A fitted model's guesses for materials that may not exist

crystal; space group; functional; Θ_D [K]
monoclinic La2MnAl2GeO; C2/m; ML-DFT (r2SCAN); 366
monoclinic C6H4Ag2N4; P21/c; ML-r²SCAN+rVV10; 352
Fe5CoAgF20; Fm-3m; ML-r²SCAN+U; 470
tetragonal La2Rh4GeAs3; P-4m2; ML-DFT (r2SCAN); 298
monoclinic Ca18Mg6Sb4Te15As2; C2/c; ML-r²SCAN+rVV10; 267
orthorhombic Nd4O4Se3; Amm2; ML-DFT (r2SCAN); 277
triclinic AlAsSe3S; P1; ML-r²SCAN+rVV10; 218
monoclinic La6P2Te3Pd; Cm; ML-r²SCAN+rVV10; 236
CaInP4O12; C2/c; ML-r²SCAN+U; 372
cubic GaMo3; Pm-3n; ML-DFT (r2SCAN); 484
BaLaSe2F; P4/nmm; ML-r²SCAN+rVV10; 168
Y2CoCrC3; Cm; ML-DFT (r2SCAN); 495
triclinic K4GeO4; P-1; ML-DFT (r2SCAN); 295
monoclinic Rb3Au3I8; C2/c; ML-r²SCAN+rVV10; 102
Mg4Ir5Ga; P4/mmm; ML-DFT (r2SCAN); 358
monoclinic Ti4SnZn; C2/m; ML-DFT (r2SCAN); 414
cubic Hf2MgTi3N6; F-43m; ML-DFT (r2SCAN); 713
monoclinic Zn3Si2GeSe3S6O36; P21/c; ML-DFT (r2SCAN); 420
monoclinic Cr3Al4Ta2; Pm; ML-DFT (r2SCAN); 440
V18Fe5Re3Mo2Pt4; Pm; ML-DFT (r2SCAN); 430
Mn20Co6Cu3Ni9Pd2C20; I4mm; ML-DFT (r2SCAN); 557
triclinic TaBi3SO8; P-1; ML-r²SCAN+rVV10; 256
hexagonal TlAl3O6(TeO3)2; P63; ML-DFT (r2SCAN); 522
rhombohedral Ca2AgRh3O8; R3m; ML-DFT (r2SCAN); 348